Surrogate-model predictions

Crystal; Functional; Remark; Work of separation [J/m²]
Nb (110) (Im-3m)/MgPSe3 (0001) (R-3) junction; estimated r²SCAN+rVV10; this method failed a lab check: work of separation; 3
Fm-3m NdS(100) on I4/m Nb5Se4(110); estimated r²SCAN+rVV10; -; 1
TiCoSb (110) (F-43m)/K2PdCl6 (110) (Fm-3m) junction; estimated r²SCAN+rVV10; -; 1.9
Rb2ZnCl4 (001) (Pnma)/BaMg2Bi2 (10-11) (P-3m1) junction; estimated r²SCAN+rVV10; -; 0.4
MgB2 (10-10) (P6/mmm)/Y2C (0001) (R-3m) junction; estimated r²SCAN+rVV10; -; 3.7
Nb3Sn (111) (Pm-3n)/CaCd2P2 (0001) (P-3m1) junction; estimated r²SCAN+rVV10; this method failed a lab check: work of separation; 2.6
Ti (0001) deposited on B-terminated ZrB2 (0001); estimated r²SCAN+rVV10; this method has passed no lab check, and failed one on pairs that react; 7.1
Fm-3m LaSb(100) on I4/mcm Cr5B3(112); estimated r²SCAN+rVV10; -; 2.4
Fd-3m HfW2(111) on R-3m RbDyO2(0001); estimated r²SCAN+rVV10; this method failed a lab check: work of separation; 0.5
InSe (0001) (P-6m2)/BaF2 (111) (Fm-3m) junction; estimated r²SCAN+rVV10; -; 0.2
CaPdF6 (01-12) (R-3)/CaTiO3 (001) (Pnma) junction; estimated r²SCAN+rVV10; -; 1
GaN (10-10) (P63mc)/KF (100) (Fm-3m) junction; estimated r²SCAN+rVV10; -; 0.6
K2SO4 (100) (Pnma)/SiS2 (100) (Ibam) junction; estimated r²SCAN+rVV10; -; 0.2
SrN2O6 (110) (Pa-3)/Cu2SiSe3 (010) (Cc) junction; estimated r²SCAN+rVV10; -; 0.4
Au(111) on Sn-ended Ti2SnC(0001) (211 MAX structure); estimated r²SCAN+rVV10; this method has passed no lab check, and failed one on pairs that react; 1.7
MoC (10-10) (P-6m2)/YSi2 (11-20) (P6/mmm) junction; estimated r²SCAN+rVV10; -; 2.8
I4/mmm MoSi2(001) on R-3m BaGeF6(10-10); estimated r²SCAN+rVV10; this method failed a lab check: work of separation; 0.8
RuAl2 (001) (Fddd)/BiOBr (001) (P4/nmm) junction; estimated r²SCAN+rVV10; -; 0.4
HfN (100) (Fm-3m)/TeO3 (10-11) (R-3c) junction; estimated r²SCAN+rVV10; this method failed a lab check: work of separation; 6.3
Sc (0001) deposited on B-terminated YB2 (0001); estimated r²SCAN+rVV10; this method has passed no lab check, and failed one on pairs that react; 7.2
P4/nmm Ba2OTe(001) on P-3m1 Ge2Sb2Te5(0001); estimated r²SCAN+rVV10; -; 0.4
P63/mmc Hf(0001) on P63/mmc Ta4AlC3(0001); estimated r²SCAN+rVV10; -; 5.1
Fd-3m LaRh2(100) on I4/mmm In(001); estimated r²SCAN+rVV10; -; 2.6
Ca (001) deposited on LiYF4 (112); estimated r²SCAN+rVV10; this method failed a lab check: a work of adhesion's change between two substrates; 0.6
P63/mmc Cd(0001) on Ima2 Ca2Al2O5(010); estimated r²SCAN+rVV10; this method failed a lab check: work of separation; 0.7
Hf3Si2 (100) (P4/mbm)/NbPd3 (001) (I4/mmm) junction; estimated r²SCAN+rVV10; -; 4.2
SiC2N4 (100) (Pn-3m)/Sr4As2O (001) (I4/mmm) junction; estimated r²SCAN+rVV10; -; 0.7
Bi2Se3 (0001) (R-3m)/AgYTe2 (001) (P-421m) junction; estimated r²SCAN+rVV10; -; 0.3
Al (111) (Fm-3m)/ThRh3 (111) (Pm-3m) junction; estimated r²SCAN+rVV10; -; 4.1
PtGe2 (110) (Pnnm)/Zr3Te (101) (I-4) junction; estimated r²SCAN+rVV10; -; 2.6
P63/mmc Lu(10-10) on P-3m1 CaMg2As2(0001); estimated r²SCAN+rVV10; this method failed a lab check: work of separation; 1.7
Bi2GeTe4 (0001) (R-3m)/AlSb (111)B (F-43m) junction; estimated r²SCAN+rVV10; -; 0.4